Estimates for ideal, clean interfaces

With ML-r2SCAN+rVV10, we obtain for P63/mmc La(0001) on Pm-3m TmMg(100) an ideal work of separation of 2.02 J m-2.
Calculations on Fm-3m ScAs(100) on Pnnm CuSe2(001) with ML-r2SCAN+rVV10 yield an ideal work of separation of 0.94 J m-2.
Calculations on tetragonal RbAlF₄(001) deposited on orthorhombic ZrO₂(100) with ML-r2SCAN+rVV10 yield an ideal work of separation of 0.15 J m-2.
With ML-r2SCAN+rVV10, we obtain for I41/amd Zr9S2(001) on Fm-3m BaTe(100) (remark: this method failed a lab check: work of separation) an ideal work of separation of 1.16 J m-2.
With ML-r2SCAN+rVV10, we obtain for tetragonal CuGaTe₂(110) deposited on cubic BeSe(110) an ideal work of separation of 0.2 J m-2.
Calculations on the β-silicon nitride-type Si₃N₄(101̄0)/Ir(111) interface with ML-r2SCAN+rVV10 (remark: this method failed its lab check) yield an ideal work of separation of 2.42 J m-2.
Calculations on orthorhombic Ir₂Si(010) deposited on monoclinic ZrSe₃(001) with ML-r2SCAN+rVV10 (remark: this method failed a lab check: work of separation) yield an ideal work of separation of 1.24 J m-2.
Calculations on tetragonal HfO₂(001) deposited on SiO₂(101) [I4̄2d] with ML-r2SCAN+rVV10 yield an ideal work of separation of 2.63 J m-2.